Estimated by a model fitted to DFT

- Al2O3 in R-3c, Ag migration by the vacancy mechanism, corundum, on Al's site, paired with a vacancy of Al, charge -5: ML-estimated HSE06 migration barrier 2.33 eV
- LaAlO3, Si interstitial [-2], rhombohedral: surrogate r2SCAN migration barrier 1.25 eV